Properties predicted by machine learning for real and hypothetical materials.

Crystal & Space group & Case & Method & Ionization potential [eV] \\
\hline
ZnIn2Se4 & Fd-3m & (110) surface, from the bulk band edges & ML-HSE06 & 6.73 \\
CuMn2GaSe4(100) slab & #31 & - & ML-r2SCAN & 5.56 \\